Estimates from a network trained on simulations (not simulated directly)

## Hf2ZnRu3 (No. 123)
ML-r2SCAN meta-GGA results
imaginary part of the dielectric constant due to interband transitions at 0.75 eV: 23

## Zr4Nb3Ir (Pmmm)
ML-r2SCAN meta-GGA results
imaginary part of the dielectric constant due to interband transitions at 0.75 eV: 61

## ScPd2Ga2Sn (No. 164)
ML-r2SCAN meta-GGA results
imaginary part of the dielectric constant due to interband transitions at 0.75 eV: 45

## ZrCr2Ir (No. 10)
ML-r2SCAN meta-GGA results
imaginary part of the dielectric constant due to interband transitions at 0.75 eV: 44

## Y6Si3TeS2 (No. 12)
ML-r²SCAN+rVV10 results
imaginary part of the dielectric constant due to interband transitions at 0.75 eV: 14

## Ba2GeAsP (No. 11)
ML-r²SCAN+rVV10 results
imaginary part of the dielectric constant due to interband transitions at 0.75 eV: 6

## CuPt5 (No. 65)
ML-r2SCAN meta-GGA results
imaginary part of the dielectric constant due to interband transitions at 0.75 eV: 99

## MgFe (No. 164)
ML-r2SCAN meta-GGA results
imaginary part of the dielectric constant due to interband transitions at 0.75 eV: 37

## Si8Ge3SeTe4 (No. 166)
ML-r2SCAN meta-GGA results
imaginary part of the dielectric constant due to interband transitions at 0.75 eV: 1.6

## Ca2GeAs2 (No. 127)
ML-r²SCAN+rVV10 results
imaginary part of the dielectric constant due to interband transitions at 0.75 eV: 22

## HfGe2 (No. 38)
ML-r2SCAN meta-GGA results
imaginary part of the dielectric constant due to interband transitions at 0.75 eV: 40

## Sr6NbZnSi3Sn3Ru6 (No. 187)
ML-r2SCAN meta-GGA results
imaginary part of the dielectric constant due to interband transitions at 0.75 eV: 24